Estimates, from a fitted model

# ML-estimated index of refraction; ML-estimated volume per atom [Å³]; ML-estimated band gap [eV]; ML-estimated formation enthalpy [eV per atom]; ML-estimated characteristic Debye temperature [K]
LuPO3: 1.80 13.7 5.8 -3.15 350
Eu2Ta2S7: 2.94 22 1.1 -1.65 240
SrMg(SiS3)2: 2.18 22 3.8 -1.39 320
R-3m Li2Sr(CO3)2: 1.61 11.0 6.7 -2.27 430
Pmn21 La4AsClO8: 1.92 16.5 4.7 -3.26 350
LiTb(TeO4)2: 1.90 12.5 3.5 -1.96 400
Eu3Si2O7: 1.87 14.4 2.7 -3.38 390
Al2Co3H12O12: 1.71 7.6 3.5 -1.51 590
TbAs4HO12: 1.75 12.8 4.8 -1.83 380
P-31c RbAg(CO)2: 1.80 17.7 3.1 -0.81 210
RbSbSeO6: 1.71 15.4 3.5 -1.41 320
Ba3WO5F2: 1.82 16.9 3.9 -3.23 270
Cs2WO6H4: 1.63 15.7 4.6 -1.69 180
RbNaZrF6: 1.39 16.3 8.7 -3.64 280
Ca3Lu2Si3O12: 1.75 12.4 6.8 -3.57 540
Mn2Bi2SeCl4O17: 1.89 15.8 3.0 -0.70 240
SrAgH2IO3: 1.96 15.6 3.0 -1.38 220
KFeBr0.6Cl2.4: 1.72 25 3.1 -1.57 200
C2/c KScSi2O6: 1.68 12.6 6.6 -3.28 620
KTmSe2: 2.31 28 3.2 -1.98 240
Y2.98Gd0.02Ga5O12: 1.93 11.6 5.0 -2.94 580
Tl2PbCl6: 2.00 28 2.7 -1.03 130
Pnma BaZr2(NO4)2: 1.88 14.0 3.3 -2.33 350
K2Ca2Cr3O12: 1.82 15.6 2.4 -2.28 330